Surrogate-model predictions for materials that may not exist (not calculations)

According to ML-r2SCAN+rVV10, AlHfF7 [P21/c] has a me* of 7 m₀. At the ML-r²SCAN level, MnLa2GeO6 [R-3, rhombohedral] shows a me* of 1.6 m₀. According to ML-r2SCAN+rVV10, YSc2Cu3Rh2S9 [R-3, rhombohedral] has a me* of 0.8 m₀. At the ML-r²SCAN level, RbCuAlF6 [Pnma] shows a me* of 16 m₀.